Machine-learning estimates, not calculations

estimated r²SCAN+rVV10 run on interface between Os (0001) and MoC (10−11) (remark: this method has passed no lab check, and failed one on pairs that react) finished: W_sep = 4.8 J/m²
estimated r²SCAN+rVV10 run on cubic CuCl (100) with an orthorhombic RuB2 (110) overlayer (remark: this method failed a lab check: work of separation) finished: W_sep = 1.3 J/m²